These calculated values have been blurred a little, so none is exact

| Crystal | Space group | Case | Method | Remark | Result |
|---|---|---|---|---|---|
| HfO2 | Pca21 | Ta on Hf's site next to Zr on Hf's site | approximate HSE06 hybrid DFT | some electrons of Ta_Hf–Zr_Hf(-5) may be the host's own; Ta_Hf–Zr_Hf(-5) may not be converged; some electrons of Ta_Hf(-4) may be the host's own | pair binding energy for Ta_Hf^{-4} + Zr_Hf^{-1} -> (Ta_Hf–Zr_Hf)^{-5} (energy cost of separating the pair) 0.2 eV |
| α-quartz silicon dioxide | - | B-N pair (B_Si–N_O) | approximate HSE06 hybrid DFT | - | pair binding energy for B_Si^{0} + N_O^{0} -> (B_Si–N_O)^{0} (energy cost of separating the pair) 1.49 eV |
| α-Al2O3 | R-3c | vacancy of O next to a vacancy of O | approximate HSE06 hybrid DFT | - | pair binding energy for V_O^{0} + V_O^{0} -> (V_O–V_O)^{0} (energy cost of separating the pair) 0.31 eV |